ML estimates for real and hypothetical materials (not simulated directly):

We ran ML-DFT (r2SCAN) on NaLi₂Ga (Fm-3m) and found that its Drude plasma energy ħΩ_p is 6.10 eV.
When a (10-13)-oriented surface of FrRbNaSb (P-3m1) (from the bulk band edges) is calculated with ML-r²SCAN+rVV10, the E_vac − E_VBM is 2.23 eV.
We ran an ML model of a dielectric-dependent hybrid+SOC on the junction between K₀.₅Na₀.₅TaO₃ and BiSc₀.₅Lu₀.₅O₃, (001) orientation, at the in-plane lattice constant of La₀.₅Y₀.₅Al₀.₂₅Sc₀.₇₅O₃ (remark: this method failed a lab check) and found that its conduction band offset (BiSc₀.₅Lu₀.₅O₃ relative to K₀.₅Na₀.₅TaO₃) is 0.75 eV.
We ran ML-DD-RSH-CAM on a sulfur monovacancy (VS) in Cu₂Ga₂Te₃S (C2) (remark: further charges may be stable) and found that its E(0/1-) - E_VBM is 1.13 eV.